Approximate values: calculated results with some random noise added.

If you need the electron barrier for a film of YSn3 on InP(110) (remark: this method failed its lab check), approximate r²SCAN with HSE06 band edges gives about 0.35 eV.
With exchange and correlation described by approximate r²SCAN+rVV10 with HSE06 band edges, the electron barrier for the Mg(10-10)/monolayer SnSe junction (remark: this method failed a lab check: a barrier's change between two contacts, against spectra) is about 0.62 eV.
When the Nb4AlC3(0001)/rhombohedral Al2O3(0001) interface (remark: this method failed a lab check: a barrier's change between two metals on one substrate) is treated with approximate r²SCAN+rVV10 with HSE06 band edges, the electron barrier is 4.67 eV.
In this work, the electron barrier for Pt(001) on Sc2O3(110) (bixbyite structure) at the approximate r²SCAN+rVV10 with HSE06 band edges level is 3.34 eV.
Modelling a-Al0.9Sr0.1O1.45/GaN (remark: a learned potential made the glass; this method failed a lab check: barrier for electrons) with approximate r²SCAN with hybrid band edges, one finds that the electron barrier is 2.2 eV.
The electron barrier for TiC on 6H-SiC(0001) (remark: this method failed its lab check), according to approximate r²SCAN with HSE06 band edges, is about 1.09 eV.
Approximate r²SCAN+rVV10 with HSE06 band edges predicts the electron barrier for Fe(110) on BN(0001) (layered boron nitride structure) to be 2.6 eV.
The predicted electron barrier for a film of TiAl2 on CdZnTe2(001) (remark: this method failed its lab check), using approximate r²SCAN with HSE06 band edges, is 0.77 eV.
Approximate r²SCAN+rVV10 with HSE06 band edges electron barrier for the Ba3SnO(100)/PbZrO3(001) interface (remark: this method failed a lab check: a barrier's change between two metals on one substrate): about 0.4 eV.
Property: electron barrier; system: the Rh(110)/CoSb3(110) interface (remark: this method failed a lab check: a barrier's change between two metals on one substrate); approximate r²SCAN+rVV10 with HSE06 band edges value: 0.72 eV.
Next is the TiSi2(021) [Cmcm]/LaCrO3(001) interface (remark: this method failed a lab check: a barrier's change between two metals on one substrate), where approximate r²SCAN+rVV10 with HSE06 band edges puts the electron barrier at 1.66 eV.
